ML-r²SCAN+rVV10 shifted to the HSE06 gap predicts that triclinic C₆H₁₈Br₃ThO₃S₃ [P1̄] has an efficiency of an ideal solar cell 0.5 μm thick by direct absorption of 0 %.
ML-r²SCAN shifted to the HSE06 gap gives CsRb2MgF5 [Immm] an efficiency of an ideal solar cell 0.5 μm thick by direct absorption of 0 %.
ML-r²SCAN shifted to the HSE06 gap gives triclinic TiTaSbO₆ [P1̄] an efficiency of an ideal solar cell 0.5 μm thick by direct absorption of 0 %.
ML-r²SCAN+U shifted to the HSE06 gap predicts that triclinic Cu₂Mg(NbO₄)₂ [P1̄] has an efficiency of an ideal solar cell 0.5 μm thick by direct absorption of 0 %.